Estimates, from a fitted model

# ML-estimated Debye temperature [K]
Fe$_{4}$CaGe$_{12}$: 384
NiAgSb$_{2}$: 231
Pd0.3C0.7 (Fm-3m): 372
KGa$_{4}$Fe$_{3}$Se$_{10}$: 207
CeV$_{6}$Ge$_{6}$: 470
BaSb$_{4}$S$_{7}$: 209
GaNbS$_{2}$: 298
Cr$_{0.2}$Pd$_{0.8}$: 295
Fe0.92Ce0.08AsS: 528
Al$_{0.69}$Ga$_{0.31}$As: 369
GdB$_{2}$Ge$_{2}$: 390
Si2Ir: 307
HoRe$_{2}$SiN: 326
TiCu$_{2}$: 372
monoclinic H$_{2}$S$_{8}$Cl$_{2}$O$_{3}$ (C2/c, No. 15): 193
CdNi$_{3}$Zr: 327
RbTe$_{2}$: 133
PtIn$_{4}$Pd: 219
Rb4Cd11SnAs10: 186
tetragonal Cu$_{2.85}$Ag$_{0.15}$SbSe$_{4}$ (I$\bar{4}$2m, No. 121): 233
Y$_{3}$Si$_{4}$W$_{4}$: 372
LaSiAg: 286
NaEuTe$_{2}$: 160
MnAs$_{2}$: 352
Ce$_{2}$SnZn$_{16}$: 313
TiVTaN$_{3}$: 631
MgAs: 323
Li$_{1.18}$Cu$_{0.82}$Te$_{2}$: 191
Ga$_{2}$Ag: 227
BaScAgTeSe2: 215
ScDyGe: 320
LuIr$_{2}$Sn: 255